Predictions of a model fitted to DFT for known or invented materials (not calculations):

| formula | symmetry | theory | conduction spin splitting [meV] |
|---|---|---|---|
| Ga(SO4)F | P-1 | ML-r2SCAN + spin-orbit coupling | 0.0 |
| FrRbCu2Cl4 | I222 | ML-r2SCAN + spin-orbit coupling | 0.0 |
| K3PO3Se | P2_1/m | ML-r2SCAN + spin-orbit coupling | 0.0 |
| LiFP2 | Cc | ML-r2SCAN + spin-orbit coupling | 0.1 |
| C16H13N3O4Se2 | Cmc21 | ML-r2SCAN + spin-orbit coupling | 0.0 |
| C2H5Cl3O | Pca21 | ML-r2SCAN + spin-orbit coupling | 0.1 |
| C20H24F6P6O2Ir | P-1 | ML-r2SCAN + spin-orbit coupling | 0.0 |
| Sr2MgBiSb | Cmc2_1 | ML-r2SCAN + spin-orbit coupling | 0.3 |
| PbIn2Cl8 | C2/m | ML-r2SCAN + spin-orbit coupling | 0.0 |
| CaCTeO5 | Pbca | ML-r2SCAN + spin-orbit coupling | 0.0 |
| LiAgI2 | P-4m2 | ML-r2SCAN + spin-orbit coupling | 0.0 |
| Rb4Ba4Na2Ga2Sb4P3 | P-1 | ML-r2SCAN + spin-orbit coupling | 0.0 |
| ThCl4 | I41/a | ML-r2SCAN + spin-orbit coupling | 0.0 |
| Gd6UO6C3 | Cmcm | ML-r2SCAN + spin-orbit coupling | 0.0 |
| Cu3Mg2SbO6 | R-3c | ML-r2SCAN + spin-orbit coupling | 0.0 |
| K6Mg3Ti3MoO13 | P-1 | ML-r2SCAN + spin-orbit coupling | 0.0 |